Machine-learning estimates for real and hypothetical materials (not first-principles results):

K3ScLa2Te6 [C2/m] / ML-HSE06 / hole mass 0.60 m_e
ZnNbO3F [P-1], (100) facet / ML-r2SCAN / surface energy 0.58 J/m2
K2CaCdSe7 [Pmc2_1], v_Se, under the most favorable growth conditions for the defect / ML-r2SCAN+rVV10 with HSE06 band edges (remark: further charges may be stable) / formation energy with Fermi level in mid gap 0.46 eV
Ta2Pt3Zn [P4/mmm] / ML-r2SCAN / bulk modulus 240 GPa
Ca18Mg2Cu4O3 [P-3m1] / ML-r2SCAN / bulk modulus 32.7 GPa
amorphous W77Y12Si11 oxide / ML-r2SCAN with HSE06's shift (remark: a learned potential made the glass; this method failed a lab check) / estimated Tauc gap 4.18 eV
CuCrF6 [P-1], at 300 K / ML-r2SCAN / isotopically pure lattice thermal conductivity 6.8 W/(m K)
Ge5Zn2Al [I4/mmm], (001) facet / ML-r2SCAN / surface energy 0.64 J/m2
BiInSe3 [R3m] / ML-HSE06 / electronic permittivity 11.6
Ca2Sn3PdRh [C2/m] / ML-r2SCAN / bulk modulus 71 GPa
Ta [Im-3m], dilute Se solute / ML-r2SCAN / heat of solution from its element 0.08 eV
Mg(BF4)F [C2/c], (110) facet / ML-r2SCAN / ionization energy 10.00 eV